Properties predicted by machine learning for possibly hypothetical materials (not calculations):

At the ML-RPBE level, orthorhombic CaSn₄(150) (space group Cmcm) shows an oxygen adsorption energy calculated with the RPBE functional of -0.26 eV.

According to ML-r2SCAN meta-GGA, hexagonal CsTi₂TaTe₆(112̄0) (space group P6₃/mcm) has an E_vac − EF of 4.30 eV.

At the ML-r2SCAN+rVV10 level, a neutral Zr vacancy in Mg2Zr8Se15S3 (space group Pna21) (Zr-rich) shows a formation energy of 6.09 eV.

According to ML-r2SCAN+rVV10, a film of fluorite-type PtIn₂(111) on antiperovskite Ti₃AlN(100) (remark: this method failed a lab check) has a work of separation per unit area of 2.16 J/m2.